Estimated by a model fitted to DFT

Calculations on the hexagonal Ta2GaC (0001)/cubic Rh (111) interface with ML-estimated r2SCAN+rVV10 yield a work of separation (WoS) of 6.28 J m-2. Calculations on P63/mmc Zr(10-11) on P63/mmc MnAs(10-10) with ML-estimated r2SCAN+rVV10 yield a work of separation (WoS) of 3.17 J m-2. With ML-estimated r2SCAN+rVV10, we obtain for P42/n Nb3Si(100) on P21/c TaON(100) (remark: this method failed a lab check: work of separation) a work of separation (WoS) of 2.55 J m-2. With ML-estimated r2SCAN+rVV10, we obtain for Im-3m Cs(111) on P4/mmm PdHg(101) a work of separation (WoS) of 1.03 J m-2. Calculations on the cubic Ca3SnO (100)/tetragonal AgInTe2 (001) interface with ML-estimated r2SCAN+rVV10 yield a work of separation (WoS) of 1.47 J m-2. Calculations on the tetragonal CoPt (001)/cubic MgAl2O4 (100) interface with ML-estimated r2SCAN+rVV10 (remark: this method failed a lab check: work of separation) yield a work of separation (WoS) of 2.06 J m-2. With ML-estimated r2SCAN+rVV10, we obtain for the cubic V3Sb (110)/cubic Co (111) interface a work of separation (WoS) of 4.69 J m-2. Calculations on the orthorhombic Zr2Se (100)/cubic HfO2 (110) interface with ML-estimated r2SCAN+rVV10 (remark: this method failed a lab check: work of separation) yield a work of separation (WoS) of 1.52 J m-2. With ML-estimated r2SCAN+rVV10, we obtain for the hexagonal Be (0001)/cubic TiC (100) interface a work of separation (WoS) of 2.55 J m-2. With ML-estimated r2SCAN+rVV10, we obtain for the cubic HfRu (110)/hexagonal ZrB2 (10-11) interface a work of separation (WoS) of 4.52 J m-2. With ML-estimated r2SCAN+rVV10, we obtain for R-3m RbLaS2(10-14) on P63/mmc SrIn2P2(10-10) a work of separation (WoS) of 0.61 J m-2. With ML-estimated r2SCAN+rVV10, we obtain for the hexagonal Zr3Al3C5 (0001)/cubic K2PtCl6 (111) interface (remark: this method failed a lab check: work of separation) a work of separation (WoS) of 1.71 J m-2. Calculations on P63/mmc Co(10-10) on Fm-3m RbF(100) with ML-estimated r2SCAN+rVV10 (remark: this method failed a lab check: work of separation) yield a work of separation (WoS) of 0.53 J m-2. Calculations on the hexagonal Cr2AlC (0001)/cubic YMg (110) interface with ML-estimated r2SCAN+rVV10 yield a work of separation (WoS) of 3.35 J m-2. With ML-estimated r2SCAN+rVV10, we obtain for Nb(110) on Ti-ended PbTiO3(100) (tetragonal perovskite structure) (remark: this method failed a lab check: a work of adhesion's change between two substrates) an interfacial cleavage energy of 2.52 J m-2. Calculations on the orthorhombic CaTi2O4 (001)/tetragonal OsAl2 (001) interface with ML-estimated r2SCAN+rVV10 (remark: this method failed a lab check: work of separation) yield a work of separation (WoS) of 2.1 J m-2.